Machine-learning estimates, not calculations

hexagonal La2O3 (No. 164), cobalt interstitial migration, +2 charge state by ML-r²SCAN → migration barrier 1.11 eV
bixbyite In2O3 (No. 206), vacancy-assisted diffusion of substitutional lutetium on indium sites, -3 charge state by estimated HSE06 → migration barrier 2.52 eV